crystal & symmetry & theory & estimated band gap including spin-orbit coupling [eV] \\
\hline
Hf2AgAuBa2 intermetallic & No. 187 & ML-HSE & 0.00 \\
LaPd4Sb (lanthanum palladium antimonide) & No. 65 & ML-r²SCAN & 0.00 \\
Lu3O2F5 & No. 62 & ML-r²SCAN & 6.02 \\
Cs4SnS4 (cesium tin sulfide) & No. 114 & ML-r²SCAN & 2.92 \\